Predictions of a model fitted to DFT (not simulated directly):

Crystal & Space group & System & Theory & Remark & Result \\
\hline
AlInP2 (100) [zincblende (110)]/SrS (100) heterostructure & - & - & ML-r²SCAN+rVV10 with HSE06 band edges & - & valence band offset E_v(AlInP2) − E_v(SrS) 1.02 eV \\
LaMnGe & P21 & - & ML-r2SCAN & without LO-TO splitting & highest-frequency Γ mode without LO–TO splitting 216 cm-1 \\
intermetallic CoPt9Al2 & P4/mmm, #123 & - & ML-r2SCAN & - & bare plasma frequency ω_pl 4.16 eV \\
TiCd3 & P-6m2 & (0001) surface & ML-r²SCAN+rVV10 & - & surface formation energy 0.93 J m-2 \\